Output of a DFT surrogate (not calculations)

Calculations on Hf3Sr on amorphous HfO2 with 2 O/nm² between them with ML-DFT (r2SCAN) (remark: a learned potential made the glass) yield a unrelaxed work of separation of 3.18 J/m².
Calculations on O₃Te (P1̄, no. 2) with ML-hybrid DFT (HSE06) yield an electronic permittivity of 3.76.
With ML-DFT (r2SCAN), we obtain for the copper strontium oxide CuSr₃O₄ (Cmmm, no. 65) (remark: without LO-TO splitting) a highest zone-center phonon frequency of 521 cm⁻¹.
With ML-r2SCAN with HSE06's shift, we obtain for a-Ge₂₀Ga₇Se₇₃ (remark: a learned potential made the glass; this method failed a lab check) an estimated Tauc gap of 1.64 eV.